Machine-learning estimates, not calculations

formula, symmetry, system, functional, remark, result
monoclinic HfO2, -, "H atom at an interstitial site beside an extra, interstitial C atom", surrogate HSE06, -, pair binding energy at total charge -3 0.38 eV
ZrSiO4, I41/amd, F-on-O substitution in the first coordination shell of C at a site normally held by O, ML-estimated HSE06, shallow levels aren't counted, transition level above valence band (+6/+5) 0.87 eV
anatase TiO2, -, Fe_i defect and C on the O sublattice on neighbouring sites, ML-predicted HSE06, shallow levels aren't counted, thermodynamic charge transition level (+5/+4) from the valence band 2.85 eV
zinc-blende GaSb, -, 0 state of Sn on interstitial sites, ML-estimated r2SCAN, -, rate-limiting migration barrier 0.88 eV